This document contains no calculations or measurements, only machine-learned estimates of what each named method would give. Some random noise has been added.

Question: For the Br-Na pair (Br_Si–Na_Si) in diamond cubic Si (Fd-3m, No. 227), what is the binding energy (positive if they attract) (between neutral defects) in surrogate HSE06? Answer: about 3.4 eV.
[surrogate r2SCAN] The bulk-to-interface segregation energy for interstitial tantalum at the interface between LaSi2 (ThSi2 type) and SiGe (110) (remark: an idealized interface) is -1.95 eV.
Our surrogate HSE06 estimate of the pair binding energy for the nearest-neighbour configuration of one manganese atom adsorbed on the sheet and an extra hafnium atom on the monolayer in monolayer MoSe2 (remark: all defects neutral) is about 1.8 eV.
Surrogate HSE06 binding energy (positive if they attract) (between neutral defects) for Pd on Ge's site next to interstitial Pt in zinc-blende SiGe (F-43m, an ordered alloy): 1.52 eV.
The interfacial segregation energy that surrogate r2SCAN assigns to one zinc atom in place of a host Ge atom at the buried interface of AuGa-covered Ge (110) (remark: an idealized interface) is -0.16 eV.
Modelling a complex of a substitutional vanadium atom and a substitutional Ca atom in diamond cubic Si (Fd-3m, No. 227) with surrogate HSE06, one finds that the binding energy for neutral defects (positive if bound) is 3.1 eV.
The table lists the surrogate r2SCAN work of separation (relaxed separated slabs minus the joined interface, per unit area, with the impurity on its preferred side) for the Be (0001)-on-B-terminated TaB2 (0001) interface carrying a sheet density of 1.0e15 oxygen atoms per cm² (remark: not checked against measurements) as 1.4 J/m2.
We consider a pair made of a palladium interstitial and chromium at the silicon position in zinc-blende Si0.5Ge0.5 (an ordered alloy), for which the surrogate HSE06 E_bind for neutral defects (isolated defects minus complex) is about 2.1 eV.
Evaluating the pair binding energy for neutral defects (isolated defects minus complex) for F on Ge's site next to Hf on Si's site in zinc-blende SiGe (F-43m, an ordered alloy) with surrogate HSE06 gives 3.15 eV.
The surrogate r2SCAN segregation energy per dopant atom for the a-Ta0.9Nb0.1O2.5/Si (001) heterointerface hosting the palladium interstitial (remark: an idealized interface; a learned potential made the glass) is -0.45 eV.
Turning to the Mn–Mo complex (Mn_i–Mo_i) in zinc-blende ZnSe (F-43m, cubic), the surrogate HSE06 E_bind (neutral defects, energy cost of separating the pair) amounts to 2.6 eV.
Q: What is the surrogate r2SCAN interfacial work of separation for the Pt (111)/WO3 (001) stack with sulfur at 0.87 monolayer coverage between the layers (remark: not checked against measurements)? A: about 0.1 J/m2.
